# Values estimated by a neural network (not simulated directly)

crystal	space group	method	B0 [GPa]
rhombohedral Y8Mg3NiGe8	R-3m, no. 166	ML-DFT (r2SCAN)	75
orthorhombic AlReO5	P212121, no. 19	ML-DFT (r2SCAN)	20
orthorhombic As2O5	Pmn21, no. 31	ML-r2SCAN+rVV10	101
rhombohedral Mn3Al3PbSbO12	R3, no. 146	ML-r2SCAN+U	177
monoclinic GaH37C33SN6	P21/c, no. 14	ML-r2SCAN+rVV10	12
tetragonal MoPd5Zn4	P4/mmm, no. 123	ML-DFT (r2SCAN)	174
cubic Sc6In2ON	Fm-3m, no. 225	ML-DFT (r2SCAN)	109
tetragonal Sr2Co20Ge9B4	I4/mmm, no. 139	ML-DFT (r2SCAN)	155
monoclinic Ca6Bi2S9	C2/c, no. 15	ML-r2SCAN+rVV10	56
MgPdO3	P21/c	ML-DFT (r2SCAN)	178
tetragonal ScPt5Bi2	I4/mmm, no. 139	ML-DFT (r2SCAN)	60
tetragonal TaW2Pd	P4/nmm, no. 129	ML-DFT (r2SCAN)	259
Ti3AlRe8O4	P21/c	ML-DFT (r2SCAN)	270
monoclinic CoAu2Te6	C2/m, no. 12	ML-DFT (r2SCAN)	39
monoclinic FeAu2Bi6	P21/c, no. 14	ML-DFT (r2SCAN)	55
trigonal Pd3As2	P-3m1, no. 164	ML-r2SCAN+rVV10	139